Machine-learning estimates, not calculations

iron monostannide (20-21)/cadmium diphosphide (100) stack; estimated r2SCAN+rVV10 (remark: this method failed a lab check: work of separation); work of separation 1.14 J/m²
Fm-3m Pb(111) on P-62m CaAgP(0001); estimated r2SCAN+rVV10 (remark: this method failed a lab check: work of separation); work of separation 0.82 J/m²